# Learned estimates of DFT results (not calculations)

1. triclinic KAsP2O7 in P-1, no. 2: ML-r2SCAN polaronic binding energy of a hole 413 meV